Estimated by a model fitted to DFT

orthorhombic CaAg(010) on a rutile RuO2(101) substrate | ML-predicted r2SCAN+rVV10 | work of separation: 2.28 J/m²
body-centered tetragonal In(101) on a bcc W(100) substrate | ML-predicted r2SCAN+rVV10 | work of separation: 3.56 J/m²
cubic GaSb(110) on a monoclinic As2Se3(010) substrate | ML-predicted r2SCAN+rVV10 | work of separation: 0.39 J/m²
cubic La(110) on a cubic VH2(110) substrate | ML-predicted r2SCAN+rVV10 | work of separation: 2 J/m²
trigonal Ti6O(0001) on a L12 VRh3(111) substrate | ML-predicted r2SCAN+rVV10 | work of separation: 5.48 J/m²
Pm-3m CoAl(110) on R-3m MoB2(10-11) | ML-predicted r2SCAN+rVV10 | work of separation: 4.59 J/m²
Cmcm NbB(001) on I-42d CuGaSe2(110) | ML-predicted r2SCAN+rVV10 (remark: this method failed a lab check: work of separation) | work of separation: 1.97 J/m²
P6/mmm SrPd5(10-10) on I4/mcm Mo5Ge3(101) | ML-predicted r2SCAN+rVV10 | work of separation: 3.7 J/m²